Rough figures, taken from calculations and perturbed at random

| Formula | Space group | System | Theory | Remark | Result |
|---|---|---|---|---|---|
| α-GaN | - | Li_Ga-Mn_Ga associate | approximate HSE06 | - | (-2/-3) level relative to the valence band maximum 2.94 eV |
| 4H-SiC | - | Cl_C-v_C associate | approximate HSE06 | Cl_C–v_C(+5) may not be converged; Cl_C–v_C(+4) may not be converged | (+5/+4) level relative to the valence band maximum 0.66 eV |
| InGaZnO4 | P2/m | Al_Ga-O_i associate, ordered arrangement of the alloy atoms | approximate HSE06 | - | (0/-2) level relative to the valence band maximum 2.67 eV |
| m-ZrO2 | - | C_O-Nb_Zr associate | approximate HSE06 | the host may rearrange around C_O–Nb_Zr(+5); C_O–Nb_Zr(+5) may not be converged | (+5/+3) level relative to the valence band maximum 2.54 eV |
| alpha-Al2O3 | - | Hf_Al-Hf_Al associate | approximate HSE06 | some electrons of Hf_Al–Hf_Al(-3) may be the host's own | (-2/-3) level relative to the valence band maximum 7.97 eV |
| HfZrO4 | Pc | Al_Hf-W_Hf associate, ordered arrangement of the alloy atoms | approximate HSE06 | some electrons of Al_Hf–W_Hf(-4) may be the host's own; Al_Hf–W_Hf(-4) may not be converged; some electrons of Al_Hf–W_Hf(-5) may be the host's own; Al_Hf–W_Hf(-5) may not be converged | (-4/-5) level relative to the valence band maximum 4.8 eV |
| zinc-blende ZnSe | - | N_Se-v_Se associate | approximate HSE06 | - | (+1/-1) level relative to the valence band maximum 1.67 eV |
| h-BN | P63/mmc | Al on B's site next to O on N's site | approximate HSE06 | - | (+1/0) level relative to the valence band maximum 4.07 eV |
| beta-Ga2O3 | - | Ca_Ga-Li_Ga associate | approximate HSE06 | - | (-1/-2) level relative to the valence band maximum 2.48 eV |
| α-quartz SiO2 | P3221 | F on O's site next to Ge on Si's site | approximate HSE06 | - | (0/-1) level relative to the valence band maximum 4.79 eV |
| diamond cubic Si | Fd-3m | As on Si's site next to interstitial C | approximate HSE06 | - | (0/-1) level relative to the valence band maximum -0.01 eV |
| 2H-MoS2 | P63/mmc | N on S's site next to W on Mo's site | approximate HSE06 | - | (0/-1) level relative to the valence band maximum 0.36 eV |
| α-quartz GeO2 | - | N_O-Y_Ge associate | approximate HSE06 | N_O–Y_Ge can rearrange into a lower defect; the host may rearrange around N_O–Y_Ge(+1); the host may rearrange around N_O–Y_Ge(+2) | (+2/+1) level relative to the valence band maximum 1.48 eV |
| wurtzite AlN | P63mc | Y on Al's site next to a vacancy of Al | approximate HSE06 | Y_Al–v_Al can rearrange into a lower defect | (0/-1) level relative to the valence band maximum 1.55 eV |
| diamond (C) | - | Mg_C center | approximate HSE06 | - | (+1/0) level relative to the valence band maximum 1.39 eV |
| diamond-cubic Ge | Fd-3m | v_Ge-O_i associate | approximate HSE06 | - | (-1/-2) level relative to the valence band maximum 0.98 eV |
| 2H-WSe2 | - | N_Se-P_Se associate | approximate HSE06 | N_Se–P_Se(-2) has its parts in two layers | (-1/-2) level relative to the valence band maximum 0.36 eV |
| zinc-blende InP | F-43m | N_P-v_In associate | approximate HSE06 | N_P–v_In can rearrange into a lower defect | (-2/-3) level relative to the valence band maximum 0.89 eV |
| HfSiO4 | I41/amd | F_O-N_O associate | approximate HSE06 | - | (+3/+2) level relative to the valence band maximum 0.71 eV |
| zinc-blende AlAs | F-43m | O on As's site next to a vacancy of As | approximate HSE06 | the host may rearrange around O_As–v_As(+1); the host may rearrange around O_As–v_As(0); O_As–v_As can rearrange into a lower defect | (+1/0) level relative to the valence band maximum 0.8 eV |
| rhombohedral LaAlO3 | - | N_O center | approximate HSE06 | - | (+3/0) level relative to the valence band maximum 1.22 eV |
| monoclinic HfO2 | - | Ba_Hf-Sr_Hf associate | approximate HSE06 | - | (-2/-4) level relative to the valence band maximum 2.45 eV |
| β-Si3N4 | - | Mg_Si-H_i associate | approximate HSE06 | - | (0/-1) level relative to the valence band maximum 0.93 eV |
| ZnTe | F-43m | v_Te-v_Te associate | approximate HSE06 | v_Te–v_Te can rearrange into a lower defect | (+4/+2) level relative to the valence band maximum 0.02 eV |